Estimated by a model fitted to DFT

* cubic HfC(100) grown on cubic Cu3Au(100): ML-predicted r²SCAN+rVV10 work per unit area to separate the interface into two free surfaces 2.7 J m-2
* cubic TaC(100) grown on tetragonal PaAs2(001): ML-predicted r²SCAN+rVV10 work per unit area to separate the interface into two free surfaces 1.1 J m-2
* Im-3m Nb(100) on Fm-3m ZrO2(110): ML-predicted r²SCAN+rVV10 (remark: this method failed a lab check: work of separation) work per unit area to separate the interface into two free surfaces 2.2 J m-2
* δ-ZnCl2(010) grown on orthorhombic Sc2S3(001): ML-predicted r²SCAN+rVV10 work per unit area to separate the interface into two free surfaces 0.8 J m-2
* monoclinic Cu2GeS3(010) grown on orthorhombic Ta3N5(001): ML-predicted r²SCAN+rVV10 work per unit area to separate the interface into two free surfaces 1.5 J m-2
* fcc Ac(111) grown on orthorhombic Nb5B6(010): ML-predicted r²SCAN+rVV10 work per unit area to separate the interface into two free surfaces 2.9 J m-2
* R3c BiAlO3(11-20) on F-43m GaSb(110): ML-predicted r²SCAN+rVV10 work per unit area to separate the interface into two free surfaces 1 J m-2
* Pmmn RuB2(110) on I4/mcm Cr5B3(101): ML-predicted r²SCAN+rVV10 work per unit area to separate the interface into two free surfaces 4.7 J m-2
* P21/m Pt6Si5(001) on Fd-3m LaRh2(111): ML-predicted r²SCAN+rVV10 work per unit area to separate the interface into two free surfaces 3.2 J m-2
* tetragonal ZnP2(001) grown on tetragonal RbAlF4(001): ML-predicted r²SCAN+rVV10 work per unit area to separate the interface into two free surfaces 0.2 J m-2
* orthorhombic Cu3Ge(001) grown on tetragonal PdHg(101): ML-predicted r²SCAN+rVV10 work per unit area to separate the interface into two free surfaces 2.2 J m-2
* hexagonal Co(10-10) grown on orthorhombic Ag3Sn(100): ML-predicted r²SCAN+rVV10 work per unit area to separate the interface into two free surfaces 2.7 J m-2
* C49 ZrSi2(001) grown on rhombohedral SrSn2As2(0001): ML-predicted r²SCAN+rVV10 work per unit area to separate the interface into two free surfaces 0.9 J m-2
* I4/mcm AgAuF4(112) on Pmn21 Ag3AsS4(010): ML-predicted r²SCAN+rVV10 work per unit area to separate the interface into two free surfaces 0.7 J m-2
* Fm-3m Co2FeAl(111) on Pnma ZrPtGe(001): ML-predicted r²SCAN+rVV10 work per unit area to separate the interface into two free surfaces 4.5 J m-2
* hexagonal CuS(0001) grown on anti-ThCr2Si2-type La2BiO2(101): ML-predicted r²SCAN+rVV10 work per unit area to separate the interface into two free surfaces 1.6 J m-2
* CsCl-type TlCl(110) grown on orthorhombic PbO(100): ML-predicted r²SCAN+rVV10 work per unit area to separate the interface into two free surfaces 0.3 J m-2
* CsCl-type NdZn(110) grown on tetragonal CdZnTe2(100) [zincblende (110)]: ML-predicted r²SCAN+rVV10 (remark: this method failed a lab check: work of separation) work per unit area to separate the interface into two free surfaces 1.4 J m-2
* tetragonal Ti5Te4(110) grown on hexagonal LaCu2(0001): ML-predicted r²SCAN+rVV10 work per unit area to separate the interface into two free surfaces 1.3 J m-2
* hexagonal Ru(10-11) grown on rhombohedral NaBiO3(0001): ML-predicted r²SCAN+rVV10 (remark: this method failed a lab check: work of separation) work per unit area to separate the interface into two free surfaces 3.5 J m-2
* I4/mmm In(101) on Pm-3m SrTl(111): ML-predicted r²SCAN+rVV10 work per unit area to separate the interface into two free surfaces 1.3 J m-2
* monoclinic TaTe2(20-1) grown on bcc K(110): ML-predicted r²SCAN+rVV10 work per unit area to separate the interface into two free surfaces 0.9 J m-2
* rhombohedral NiS(10-11) grown on hexagonal LaGa2(0001): ML-predicted r²SCAN+rVV10 work per unit area to separate the interface into two free surfaces 3.2 J m-2
* trigonal MgBe2N2(0001) grown on trigonal GeO2(10-11): ML-predicted r²SCAN+rVV10 work per unit area to separate the interface into two free surfaces 1.8 J m-2
* Fd-3m ZrMo2(110) on Pm-3n Nb3Au(100): ML-predicted r²SCAN+rVV10 work per unit area to separate the interface into two free surfaces 4.6 J m-2
* orthorhombic YCuS2(001) grown on orthorhombic K2PtS2(011): ML-predicted r²SCAN+rVV10 work per unit area to separate the interface into two free surfaces 0.6 J m-2
* F-43m CdS(110) on R-3m RbLuO2(0001): ML-predicted r²SCAN+rVV10 work per unit area to separate the interface into two free surfaces 0.4 J m-2
* Pm-3n V3Si(100) on Pm-3m LaSn3(110): ML-predicted r²SCAN+rVV10 work per unit area to separate the interface into two free surfaces 2.7 J m-2
* cubic CoSi2(111) grown on orthorhombic ScGe(111): ML-predicted r²SCAN+rVV10 work per unit area to separate the interface into two free surfaces 2.4 J m-2
* orthorhombic Ag3AsS4(010) grown on chalcopyrite-type CuPN2(110): ML-predicted r²SCAN+rVV10 work per unit area to separate the interface into two free surfaces 0.9 J m-2
* Pt(001)/IrSi(011): ML-predicted r²SCAN+rVV10 (remark: this method has passed no lab check, and failed one on pairs that react) reversible work per unit area to separate the interface into two free surfaces 4 J m-2
* orthorhombic RuAs2(010) grown on hexagonal AlN(11-20): ML-predicted r²SCAN+rVV10 work per unit area to separate the interface into two free surfaces 1.5 J m-2